# A fitted model's guesses for real and hypothetical materials (not calculations)

* C2/m HgCdO2(010) on R-3m Sr2NI(10-14): ML-r2SCAN+rVV10 with HSE06 band edges E_v(HgCdO₂) - E_v(Sr₂NI) -1.30 eV
* Pnma SrCO3(001) on Pnma Ca3SiO(100): ML-r2SCAN+rVV10 with HSE06 band edges E_v(SrCO₃) - E_v(Ca₃SiO) -5.39 eV
* zinc germanium nitride (100)/distrontium germanide (010) interface: ML-r2SCAN+rVV10 with HSE06 band edges E_v(ZnGeN₂) - E_v(Sr₂Ge) -1.81 eV
* chromium disilicide (101̄0)/hexagonal molybdenum ditelluride (0001) interface: ML-r2SCAN+rVV10 with HSE06 band edges E_v(CrSi₂) - E_v(MoTe₂) 0.57 eV
* potassium bromide (110)/monoclinic gallium oxide (100) interface: ML-r2SCAN+rVV10 with HSE06 band edges E_v(KBr) - E_v(Ga₂O₃) 0.81 eV
* zirconium trisulfide (001)/ScAlN₂ (100) [wurtzite (11-20)] interface: ML-r2SCAN+rVV10 with HSE06 band edges E_v(ZrS₃) - E_v(ScAlN₂) -1.21 eV
* gallium selenide (0001) [P6₃/mmc]/Sb₂Te₂Se (0001) interface: ML-r2SCAN+rVV10 with HSE06 band edges E_v(GaSe) - E_v(Sb₂Te₂Se) -0.71 eV
* magnesium oxide (100)/AlInN₂ (100) [wurtzite (11-20)] interface: ML-r2SCAN+rVV10 with HSE06 band edges E_v(MgO) - E_v(AlInN₂) -1.91 eV
* Mg₄Ta₂O₉ (0001)/LiTa₃O₈ (010) interface: ML-r2SCAN+rVV10 with HSE06 band edges E_v(Mg₄Ta₂O₉) - E_v(LiTa₃O₈) 0.48 eV
* sodium bifluoride (011̄2)/HgCdTe₂ (112) [zincblende (110)] interface: ML-r2SCAN+rVV10 with HSE06 band edges E_v(NaHF₂) - E_v(HgCdTe₂) -5.26 eV
* silver thiophosphate (110)/chromium sulfide bromide (001) interface: ML-r2SCAN+rVV10 with HSE06 band edges E_v(Ag₃PS₄) - E_v(CrSBr) 0.95 eV
* R-3m GeSb2Te4(0001) on Pnma P2O5(100): ML-r2SCAN+rVV10 with HSE06 band edges E_v(GeSb₂Te₄) - E_v(P₂O₅) 6.26 eV
* strontium hydride (100)/silver selenate (001) interface: ML-r2SCAN+rVV10 with HSE06 band edges E_v(SrH₂) - E_v(Ag₂SeO₄) 0.67 eV
* Fm-3m Mg2Sn(111) on F-43m GaAs(111)B: ML-r2SCAN+rVV10 with HSE06 band edges E_v(Mg₂Sn) - E_v(GaAs) 0.26 eV
* InGaO₃ (0001)/zinc telluride (110) interface: ML-r2SCAN+rVV10 with HSE06 band edges E_v(InGaO₃) - E_v(ZnTe) -3.15 eV
* hexagonal cadmium selenide (112̄0)/aluminum antimonide (110) interface: ML-r2SCAN+rVV10 with HSE06 band edges E_v(CdSe) - E_v(AlSb) -1.12 eV
* P31c Si3N4(10-10) on P-4m2 InGaAs2(100) [zincblende (110)]: ML-r2SCAN+rVV10 with HSE06 band edges E_v(Si₃N₄) - E_v(InGaAs₂) -1.64 eV
* hexagonal gallium nitride (0001)B/molybdenum trioxide (100) interface, lattice match 2: ML-r2SCAN+rVV10 with HSE06 band edges E_v(GaN) - E_v(MoO₃) 1.99 eV
* tetragonal zirconia (001)/copper antimony disulfide (001) interface: ML-r2SCAN+rVV10 with HSE06 band edges E_v(ZrO₂) - E_v(CuSbS₂) -2.94 eV
* strontium fluoride (110)/gadolinium niobate (010) interface: ML-r2SCAN+rVV10 with HSE06 band edges (remark: 4f levels left out) E_v(SrF₂) - E_v(GdNbO₄) -1.85 eV
* titanium trisulfide (001)/boron (011̄2) interface: ML-r2SCAN+rVV10 with HSE06 band edges E_v(TiS₃) - E_v(B) -0.19 eV
* P-3m1 La2O2Se(01-11) on Pm-3m LaAlO3(110): ML-r2SCAN+rVV10 with HSE06 band edges E_v(La₂O₂Se) - E_v(LaAlO₃) 1.88 eV
* iron disulfide (100)/beryllium oxide (101̄0) interface: ML-r2SCAN+rVV10 with HSE06 band edges E_v(FeS₂) - E_v(BeO) 2.05 eV
* ilmenite-type calcium stannate (101̄4)/barium hexafluorotitanate (112̄0) interface: ML-r2SCAN+rVV10 with HSE06 band edges E_v(CaSnO₃) - E_v(BaTiF₆) 2.95 eV